Rough figures, taken from calculations and perturbed at random

According to approximate HSE06, Y on Sn's site next to a vacancy of O in α-SnO (remark: Y_Sn–v_O(+3) has rearranged away from the named sites) has a complex binding energy with E_F at the valence band's top of -0.13 eV.

At the approximate HSE06 level, the 1NN complex of B occupying one Mg site with B on the Mg sublattice in MgO in Fm-3m shows a binding energy (attraction positive) for B_Mg(+1) + B_Mg(+1) → B_Mg–B_Mg(+2) of 0.27 eV.

According to approximate r2SCAN, hydrogen migration by the interstitial mechanism in Co in P63/mmc (hcp) has a diffusion barrier (in all three dimensions) of 0.5 eV.

At the approximate HSE06 level, one F atom in place of a host O atom directly beside Li on the Zn sublattice in wurtzite ZnO in P63mc (remark: a level of Li_Zn(0) may be missing; Li_Zn probably holds its hole too weakly here) shows a binding energy (positive if they attract) (Fermi level at the valence band's top) of 0.52 eV.

At the approximate r2SCAN level, migration of interstitial F in Al2O3 in R-3c (corundum, charge +1) (remark: At the highest saddle the closed shell isn't the lowest electronic state) shows a rate-limiting migration barrier (within the (0 0 1) plane) of 2.23 eV.

According to approximate HSE06, a complex of W occupying one Hf site and the V_O defect at nearest-neighbour separation in Hf0.5Zr0.5O2 in hafnia's polar orthorhombic form, with Hf and Zr in alternate (001) planes (remark: some electrons of W_Hf–v_O(-3) may be the host's own; some electrons of W_Hf(-3) may be the host's own) has a binding energy (positive if they attract) (W_Hf(-3) + v_O(0) → W_Hf–v_O(-3)) of 1.19 eV.

According to approximate r2SCAN, interstitially diffusing Cu in the +1 charge state in SiO2 in P3221 (α-quartz) has a kinetic barrier to long-range diffusion (along [0 0 1]) of 0.17 eV.

According to approximate HSE06, Be substituting for B and the Si-on-B substitution side by side in bulk hexagonal BN has a binding energy for E_F pinned at the valence band's top of 0.68 eV.